Estimated by a model fitted to DFT

{"compound": "cubic AgSbF6(100)/cubic RbBr(100) interface", "method": "surrogate r²SCAN+rVV10", "work of separation [J/m²]": 0.5}
{"compound": "cubic NdHg(111)/trigonal HfTe2(0001) interface", "method": "surrogate r²SCAN+rVV10", "work of separation [J/m²]": 1.2}
{"compound": "hexagonal YCo5(0001)/orthorhombic BiNbO4(010) interface", "method": "surrogate r²SCAN+rVV10", "remark": "this method failed a lab check: work of separation", "work of separation [J/m²]": 1.3}
{"compound": "monoclinic ZrS3(001)/tetragonal NiSi3P4(102) interface", "method": "surrogate r²SCAN+rVV10", "work of separation [J/m²]": 0.3}